Estimates, from a fitted model

Columns: ML-estimated band gap [eV]; ML-estimated enthalpy of formation [eV atom⁻¹]
Cu$_{5.64}$Ni$_{0.36}$PO$_5$Cl: 2.50 -1.13
KNa5TiSO8: 3.94 -2.27
ordered Ba$_{0.8}$Ca$_{0.2}$O: 4.19 -2.93
Ag2TeF2(SeO3)2: 3.36 -1.03
Cs3CaV4BiO14: 2.62 -2.42
Tl$_3$SiBi$_3$Se$_3$O$_5$: 1.25 -1.11
Na2Mn(SO4)2: 5.93 -1.97
KEuGeSe$_4$ (P2$_1$/m): 1.35 -1.21